Surrogate-model predictions

{"formula": "ZrSi₂ (021) with a Hf₃AlN (001) overlayer", "xc": "estimated r2SCAN+rVV10", "work of separation [J m⁻²]": 2.94}
{"formula": "Mg₃P₂ (110) with a LiPb (011̄2) overlayer", "xc": "estimated r2SCAN+rVV10", "remark": "this method failed a lab check: work of separation", "work of separation [J m⁻²]": 0.82}
{"formula": "Ca (111) bonded to LaInO₃ (010)", "xc": "estimated r2SCAN+rVV10", "remark": "this method failed a lab check: a work of adhesion's change between two substrates", "work of separation [J m⁻²]": 3.53}
{"formula": "AlAs (100) with a CoB (210) overlayer", "xc": "estimated r2SCAN+rVV10", "remark": "this method failed a lab check: work of separation", "work of separation [J m⁻²]": 2.13}
{"formula": "Pb (111) with a NbGa₃ (112) overlayer", "xc": "estimated r2SCAN+rVV10", "work of separation [J m⁻²]": 1.47}
{"formula": "ScAlN₂ (010) [wurtzite (10-10)] with a Se (101̄0) overlayer", "xc": "estimated r2SCAN+rVV10", "work of separation [J m⁻²]": 1.13}
{"formula": "TiC (100) with a MoP (101̄0) overlayer", "xc": "estimated r2SCAN+rVV10", "work of separation [J m⁻²]": 1.78}
{"formula": "LiTa₃O₈ (110) with a Sr₂GeSe₄ (010) overlayer", "xc": "estimated r2SCAN+rVV10", "work of separation [J m⁻²]": 0.63}
{"formula": "AlSb (111)B with a GeSb₂Te₄ (0001) overlayer", "xc": "estimated r2SCAN+rVV10", "work of separation [J m⁻²]": 0.48}
{"formula": "CdZnTe₂ (100) [zincblende (110)] with a Nb₅B₆ (010) overlayer", "xc": "estimated r2SCAN+rVV10", "remark": "this method failed a lab check: work of separation", "work of separation [J m⁻²]": 2.12}
{"formula": "NdB₃O₆ (101̄) with a SrNbO₃ (010) overlayer", "xc": "estimated r2SCAN+rVV10", "remark": "this method failed a lab check: work of separation", "work of separation [J m⁻²]": 1.47}
{"formula": "RuSi (110) with a NbTe₄ (100) overlayer", "xc": "estimated r2SCAN+rVV10", "remark": "this method failed a lab check: work of separation", "work of separation [J m⁻²]": 1.34}
{"formula": "BaAgP (101̄0) with a Hf₂Si (001) overlayer", "xc": "estimated r2SCAN+rVV10", "remark": "this method failed a lab check: work of separation", "work of separation [J m⁻²]": 1.95}
{"formula": "YSi (001) with a Cr₃C (001) overlayer", "xc": "estimated r2SCAN+rVV10", "work of separation [J m⁻²]": 3.55}
{"formula": "Mo₂N (100) with a Pd₃Te₂ (110) overlayer", "xc": "estimated r2SCAN+rVV10", "work of separation [J m⁻²]": 2.57}
{"formula": "Sn (101) with a V₃Sn (111) overlayer", "xc": "estimated r2SCAN+rVV10", "work of separation [J m⁻²]": 2.83}